Estimated by a model fitted to DFT

[ML-r2SCAN+rVV10] Fd-3m YNi2(111) on I41/amd Sn(100): work of separation = 2.8 J/m²
[ML-r2SCAN+rVV10] film of ThRh3(100) [Pm-3m] on KSnAs(10-10) [P63mc] (remark: this method failed a lab check: work of separation): work of separation = 2.92 J/m²
[ML-r2SCAN+rVV10] I4/mcm Mo5Ge3(100) on I4/mcm Ta2Si(101): work of separation = 3.25 J/m²
[ML-r2SCAN+rVV10] film of ZnCl2(010) [Pna21] on Mg3Sb2(10-11) [P-3m1]: work of separation = 0.73 J/m²
[ML-r2SCAN+rVV10] film of NbTe4(100) [P4/mcc] on Ti(10-10) [P63/mmc]: work of separation = 2.66 J/m²
[ML-r2SCAN+rVV10] film of FePd(101) [P4/mmm] on W(111) [Im-3m]: work of separation = 4.47 J/m²
[ML-r2SCAN+rVV10] film of ThNi2(10-11) [P6/mmm] on Nb4O5(100) [P42/nmc]: work of separation = 3.02 J/m²
[ML-r2SCAN+rVV10] film of HoHg(100) [Pm-3m] on MnSe(100) [Fm-3m] (remark: this method failed a lab check: work of separation): work of separation = 2.17 J/m²
[ML-r2SCAN+rVV10] film of Cs(110) [Im-3m] on MoSi2(001) [I4/mmm]: work of separation = 0.99 J/m²
[ML-r2SCAN+rVV10] film of Tc(0001) [P63/mmc] on SrZn2P2(10-11) [P-3m1] (remark: this method failed a lab check: work of separation): work of separation = 1.86 J/m²
[ML-r2SCAN+rVV10] film of SrP(10-10) [P-62m] on RbO(001) [Immm]: work of separation = 0.24 J/m²
[ML-r2SCAN+rVV10] film of YSe(100) [Fm-3m] on Rh2P(111) [Fm-3m]: work of separation = 2.09 J/m²
[ML-r2SCAN+rVV10] R-3c AlF3(10-14) on Pn-3m Ag2O(110): work of separation = 0.76 J/m²
[ML-r2SCAN+rVV10] film of Ga2O3(100) [C2/m] on AgBr(110) [Fm-3m]: work of separation = 0.49 J/m²
[ML-r2SCAN+rVV10] P4/nmm ThOS(001) on P4mm PbTiO3(100): work of separation = 1.04 J/m²
[ML-r2SCAN+rVV10] I-42d MgGeAs2(001) on P4/nmm PrOCl(001): work of separation = 0.47 J/m²
[ML-r2SCAN+rVV10] K(110) on IrO2(100) (rutile structure) (remark: this method has passed no lab check, and failed one on pairs that react): work of separation = 2.23 J/m²
[ML-r2SCAN+rVV10] film of ScAl3(111) [Pm-3m] on Ni2In3(0001) [P-3m1]: work of separation = 1.83 J/m²
[ML-r2SCAN+rVV10] film of YAg(110) [Pm-3m] on Ta(100) [Im-3m]: work of separation = 2.67 J/m²
[ML-r2SCAN+rVV10] film of Hf(0001) [P63/mmc] on NdCd(100) [Pm-3m]: work of separation = 2.63 J/m²
[ML-r2SCAN+rVV10] film of SrAu2O4(110) [I41/a] on Cu2GeSe3(010) [Cc]: work of separation = 1.6 J/m²
[ML-r2SCAN+rVV10] film of Ho(10-11) [P63/mmc] on Be(0001) [P63/mmc]: work of separation = 2.88 J/m²
[ML-r2SCAN+rVV10] film of YbIn(110) [Pm-3m] on LaZn(110) [Pm-3m]: work of separation = 2.02 J/m²
[ML-r2SCAN+rVV10] film of Cu(111) [Fm-3m] on MgGeP2(101) [I-42d] (remark: this method failed a lab check: work of separation): work of separation = 1.66 J/m²